Estimates, from a fitted model

Columns: ML-estimated melting point [kelvin]; ML-estimated characteristic Debye temperature [K]; ML-estimated compression modulus [gigapascals]; ML-estimated formation enthalpy [eV/atom]
Co2O3 [Im-3m], 1800 581 222 -1.3
TlReSnSe5, 1000 148 28.1 -0.37
Tm26Ga9Ru8, 1400 223 81 -0.61
Nd3Hf2Nb3Bi2O19, 1900 381 139 -3.0
Cr3Ga10Rh2, 1100 319 112 -0.31
ReHO4, 510 215 18.9 -1.4
Li8TiO6, 1400 777 88 -2.4
Rb3La2Br9, 910 144 16.6 -2.2
TlO2, 1100 264 146 -0.57
Co5SeTe4, 1200 235 63 -0.21
GdAl3, 1700 358 73 -0.45
SeF6 [Im-3m], 140 147 6.0 -1.6
ScCuP2Se6, 1100 192 32.9 -0.64
AsK2, 990 203 19.1 -0.53
VAl5, 1400 557 106 -0.18
Eu4Rh, 950 125 20.4 -0.32